Within ML-r²SCAN, NbO(PO4) [C2/m] is found to have an αe of 3.8. monoclinic ScBiSe3 [P2_1/m, No. 11] was studied in ML-r2SCAN+rVV10 and r2SCAN, where its αe equals 1.34. rhombohedral BaZrB2O6 [R-3, No. 148] was studied in ML-r²SCAN, where its αe equals 5.2. Within ML-r2SCAN+rVV10 and r2SCAN, orthorhombic VLiCs2S4 [Fddd, No. 70] is found to have an αe of 4.6. orthorhombic Cr2Mg2S5 [Pmc2_1, No. 26] was studied in ML-r2SCAN+rVV10 and r2SCAN, where its αe equals 1.06. double perovskite TaInBa2O6 was studied in ML-r²SCAN, where its αe equals 4.0. Within ML-r²SCAN, BaSrTa2O7 [Immm] is found to have an αe of 2.83. orthorhombic ZrScAgSe4 [Imma, No. 74] was studied in ML-r2SCAN+rVV10 and r2SCAN, where its αe equals 0.75. Within ML-r²SCAN, rhombohedral CdCr7Sr14O22 [R3, No. 146] is found to have an αe of 3.44. Within ML-r²SCAN, monoclinic Sn2GaK5 [P2_1/m, No. 11] is found to have an αe of 0.87. Within ML-r²SCAN, tetragonal Bi2GdSe4Br [P4/mmm, No. 123] is found to have an αe of 0.99. orthorhombic GaSbO4 [Cmmm, No. 65] was studied in ML-r²SCAN, where its αe equals 1.05. Within ML-r²SCAN, monoclinic C13H24N2O [P2/c, No. 13] is found to have an αe of 4.7. Within ML-r2SCAN+rVV10 and r2SCAN, rhombohedral TbKSe2 [R-3m, No. 166] is found to have an αe of 1.89. orthorhombic Cd2CaS3 [Imm2, No. 44] was studied in ML-r²SCAN, where its αe equals 0.92. Within ML-r²SCAN, monoclinic MoBa2O5 [Pm, No. 6] is found to have an αe of 7.8. triclinic TlTh9Hf3LaO27 [P1, No. 1] was studied in ML-r²SCAN, where its αe equals 3.8. Within ML-r²SCAN, orthorhombic LuSeO3Cl [Pnma, No. 62] is found to have an αe of 7.2. monoclinic AlCdAgTe3 [Cm, No. 8] was studied in ML-r2SCAN+rVV10 and r2SCAN, where its αe equals 0.267. Within ML-r²SCAN, monoclinic Na2TeO3 [P2_1/c, No. 14] is found to have an αe of 3.52. orthorhombic GaZnBO4 [Imma, No. 74] was studied in ML-r²SCAN, where its αe equals 1.52. Ba3BN3 [P212121] was studied in ML-r²SCAN, where its αe equals 2.57. Within ML-r²SCAN, orthorhombic V4Y2O13 [C222_1, No. 20] is found to have an αe of 4.2. Within ML-r²SCAN, orthorhombic PtNa2O2 [Cmc2_1, No. 36] is found to have an αe of 2.78. Within ML-r²SCAN, monoclinic ScY9Gd6O24 [Cc, No. 9] is found to have an αe of 2.19. CsYHP3O10 [P-1] was studied in ML-r²SCAN, where its αe equals 3.13. Within ML-r2SCAN+rVV10 and r2SCAN, triclinic Rb5Te3BrO8 [P-1, No. 2] is found to have an αe of 7.0. Within ML-r2SCAN+rVV10 and r2SCAN, Ba3Sb2 [Pnma] is found to have an αe of 1.22. KCuP2S6 [I4/mcm] was studied in ML-r²SCAN, where its αe equals 2.93. Within ML-r²SCAN, BiTaO4 [P2/c] is found to have an αe of 2.59. Within ML-r²SCAN, tetragonal TcAgO4 [I4_1/a, No. 88] is found to have an αe of 2.40. tetragonal WOBr4 [I4, No. 79] was studied in ML-r2SCAN+rVV10 and r2SCAN, where its αe equals 1.20.